Machine-learning estimates, not calculations

ML-r2SCAN+rVV10 gives a cubic ZnS (111)B/Cs2TeCl6 (111) stack a work of separation per unit area of 0.47 J m-2.
ML-r2SCAN+rVV10 gives a FeCo (110)/PdTe (10-10) stack a work of separation per unit area of 2.16 J m-2.
ML-r2SCAN+rVV10 predicts that the Cd (0001)/polar orthorhombic hafnia-structured ZrO2 (110) interface (remark: this method failed a lab check: a work of adhesion's change between two substrates) has an interface separation energy of 0.71 J m-2.
ML-r2SCAN+rVV10 predicts that a Co2MnSi (110)/Bi2O2Se (112) stack (remark: this method failed a lab check: work of separation) has a work of separation per unit area of 1.38 J m-2.
ML-r2SCAN+rVV10 predicts that Fm-3m TaC(100) on Pm-3m CsBr(110) (remark: this method failed a lab check: work of separation) has a work of separation per unit area of 0.48 J m-2.
ML-r2SCAN+rVV10 gives a ZrW2 (100)/NbB2 (11-20) stack a work of separation per unit area of 5.28 J m-2.
ML-r2SCAN+rVV10 gives an IrGe4 (0001)/ZnGeN2 (100) stack (remark: this method failed a lab check: work of separation) a work of separation per unit area of 2.23 J m-2.
ML-r2SCAN+rVV10 predicts that a Ti5Se4 (110)/ThCu2P2 (0001) stack (remark: this method failed a lab check: work of separation) has a work of separation per unit area of 0.93 J m-2.
ML-r2SCAN+rVV10 predicts that a Ru (10-11)/CaZnF4 (101) stack (remark: this method failed a lab check: work of separation) has a work of separation per unit area of 1.19 J m-2.
ML-r2SCAN+rVV10 gives a NbB2 (11-20)/Sn (100) stack a work of separation per unit area of 2.02 J m-2.
ML-r2SCAN+rVV10 predicts that a ZrIr3 (111)/Ca (110) stack has a work of separation per unit area of 2.57 J m-2.
ML-r2SCAN+rVV10 gives a Cu3Al (001)/AlB2 (0001) stack a work of separation per unit area of 2.97 J m-2.
ML-r2SCAN+rVV10 predicts that a CaSO4 (010)/Y2Ti2O7 (100) stack has a work of separation per unit area of 0.96 J m-2.
ML-r2SCAN+rVV10 predicts that a SrSnO3 (001)/Ge (100) stack has a work of separation per unit area of 1.69 J m-2.
ML-r2SCAN+rVV10 gives a Ta2B (101)/NbTe4 (110) stack a work of separation per unit area of 2.59 J m-2.
ML-r2SCAN+rVV10 gives the Ga (010)/Mo2C (111) interface (remark: this method has passed no lab check, and failed one on pairs that react) an interface separation energy of 3.05 J m-2.
ML-r2SCAN+rVV10 predicts that a ZrTe (10-10)/ZrN (100) stack has a work of separation per unit area of 1.09 J m-2.
ML-r2SCAN+rVV10 gives an Ac (111)/Pt (111) stack a work of separation per unit area of 4.24 J m-2.
ML-r2SCAN+rVV10 gives Pnnm Pd2B(110) on P42/mnm MoO2(100) a work of separation per unit area of 1.09 J m-2.
ML-r2SCAN+rVV10 gives a NbSe2 (0001)/KH (100) stack (remark: this method failed a lab check: work of separation) a work of separation per unit area of 0.44 J m-2.
ML-r2SCAN+rVV10 gives a Fe (110)/Sb2Se3 (100) stack (remark: this method failed a lab check: work of separation) a work of separation per unit area of 2.04 J m-2.
ML-r2SCAN+rVV10 gives Pmmn TaNi3(010) on Fm-3m Cu(111) a work of separation per unit area of 3.84 J m-2.
ML-r2SCAN+rVV10 gives the Cu (001)/Mo2B (101) interface (remark: this method has passed no lab check, and failed one on pairs that react) an interface separation energy of 3.73 J m-2.
ML-r2SCAN+rVV10 gives R-3m Y2C(10-14) on I41md TaP(001) a work of separation per unit area of 3.32 J m-2.